Estimated by a model fitted to DFT

{"compound": "HfO2", "system": "N_O–V_O pair in the -1 charge state, polar orthorhombic", "method": "ML-predicted r2SCAN", "activation energy for migration [eV]": 2.86}
{"compound": "beta-Ga2O3", "space_group": "C2/m", "system": "one Ni atom in place of a host Ga atom next to the Ti_Ga substitutional defect", "method": "estimated HSE06", "binding energy, neutral complex from neutral partners [eV]": 2.48}